Estimates for ideal, clean interfaces

| compound | theory | remark | result |
|---|---|---|---|
| P4<sub>2</sub>/nmc HfO<sub>2</sub>(001)/P2/c InTaO<sub>4</sub>(010) | ML-estimated r²SCAN+rVV10 | - | separation work 2.13 J m⁻² |
| I4/mmm In(101)/Pnma LaInO<sub>3</sub>(100) | ML-estimated r²SCAN+rVV10 | this method failed a lab check: work of separation | separation work 0.9 J m⁻² |
| P6<sub>3</sub>/mmc Ta<sub>3</sub>AlC<sub>2</sub>(0001)/P6<sub>3</sub>/mmc MoTe<sub>2</sub>(0001) | ML-estimated r²SCAN+rVV10 | this method failed a lab check: work of separation | separation work 1.66 J m⁻² |
| Pm-3m VIr3(100) on P63/mmc Na3Sb(0001) | ML-estimated r²SCAN+rVV10 | this method failed a lab check: work of separation | separation work 1.62 J m⁻² |
| P-3m1 Sb<sub>2</sub>Te(0001)/P6/mmm NbAu<sub>2</sub>(10-10) | ML-estimated r²SCAN+rVV10 | - | separation work 2.14 J m⁻² |
| P6<sub>3</sub>/mmc Ti<sub>3</sub>AlC<sub>2</sub>(0001)/I4<sub>1</sub>/amd HfSiO<sub>4</sub>(101) | ML-estimated r²SCAN+rVV10 | this method failed a lab check: work of separation | separation work 2.1 J m⁻² |
| Pm-3m Rb<sub>3</sub>AuO(110)/Pnma YAlO<sub>3</sub>(001) | ML-estimated r²SCAN+rVV10 | - | separation work 0.44 J m⁻² |
| Fm-3m VN(100)/I-43m Ca<sub>4</sub>Al<sub>6</sub>O<sub>13</sub>(100) | ML-estimated r²SCAN+rVV10 | this method failed a lab check: work of separation | separation work 0.91 J m⁻² |
| Pmc21 InGaN2(100) [wurtzite (11-20)] on F-43m SiGe(110) | ML-estimated r²SCAN+rVV10 | - | separation work 2.08 J m⁻² |
| Mg(0001) coating on baddeleyite-structured HfO<sub>2</sub>(111) | ML-estimated r²SCAN+rVV10 | this method failed a lab check: a work of adhesion's change between two substrates | ideal work of separation (W<sub>sep</sub>) 0.84 J m⁻² |
| Ni(001) on InTaO4(010) (wolframite structure) | ML-estimated r²SCAN+rVV10 | this method failed a lab check: a work of adhesion's change between two substrates | ideal work of separation (W<sub>sep</sub>) 1.94 J m⁻² |
| Pm-3m ScPt3(111) on Fd-3m ZrMo2(111) | ML-estimated r²SCAN+rVV10 | - | separation work 4.99 J m⁻² |
| Fm-3m ThN(100)/P-3m1 Ta<sub>2</sub>C(0001) | ML-estimated r²SCAN+rVV10 | - | separation work 2.5 J m⁻² |
| P6<sub>3</sub>/mmc VP(10-10)/C2/c ZrMo<sub>2</sub>O<sub>8</sub>(11-1) | ML-estimated r²SCAN+rVV10 | this method failed a lab check: work of separation | separation work 0.94 J m⁻² |
| Cmc21 Bi2SiO5(100) on Fm-3m CdF2(110) | ML-estimated r²SCAN+rVV10 | - | separation work 1.26 J m⁻² |
| P63/mcm Ti5Si3(10-10) on Pca21 HfO2(210) | ML-estimated r²SCAN+rVV10 | this method failed a lab check: work of separation | separation work 2.32 J m⁻² |
| Pm-3n Nb<sub>3</sub>Sn(111)/I4/mcm RbN<sub>3</sub>(100) | ML-estimated r²SCAN+rVV10 | this method failed a lab check: work of separation | separation work 1.07 J m⁻² |
| P2<sub>1</sub>/m ZrTe<sub>3</sub>(001)/Pm-3m ScRh<sub>3</sub>(100) | ML-estimated r²SCAN+rVV10 | - | separation work 2.17 J m⁻² |
| P6/mmm VB<sub>2</sub>(10-12)/P4<sub>2</sub>/mnm MgSb<sub>2</sub>O<sub>6</sub>(001) | ML-estimated r²SCAN+rVV10 | this method failed a lab check: work of separation | separation work 3.56 J m⁻² |
| Cmcm Fe<sub>3</sub>Al<sub>2</sub>Si<sub>4</sub>(021)/P2<sub>1</sub>/c TaON(11-1) | ML-estimated r²SCAN+rVV10 | this method failed a lab check: work of separation | separation work 2.2 J m⁻² |
| Im-3m Na(110)/I4/mcm Zr<sub>2</sub>Ni(101) | ML-estimated r²SCAN+rVV10 | - | separation work 1.08 J m⁻² |
| Pnma HfSi(001) on R-3c AlF3(11-20) | ML-estimated r²SCAN+rVV10 | this method failed a lab check: work of separation | separation work 0.74 J m⁻² |
| RuAl(110) on CeO2(110) (fluorite structure) | ML-estimated r²SCAN+rVV10 | this method failed a lab check: a work of adhesion's change between two substrates | ideal work of separation (W<sub>sep</sub>) 2 J m⁻² |
| P6<sub>3</sub>/mmc Ta<sub>3</sub>AlC<sub>2</sub>(0001)/Pnnm InS(101) | ML-estimated r²SCAN+rVV10 | this method failed a lab check: work of separation | separation work 3.02 J m⁻² |